{"formula": "monoclinic Zr₅N₄ (zirconium nitride)", "sg": "C2/m", "case": "(100)-oriented surface", "xc": "ML-r2SCAN meta-GGA", "work function [eV]": 3.7}
{"formula": "monoclinic La-Ni-Sn compound La₂NiSn₃", "sg": "Cm", "case": "(010)-oriented surface", "xc": "ML-DFT (PBEsol)", "work function [eV]": 3.7}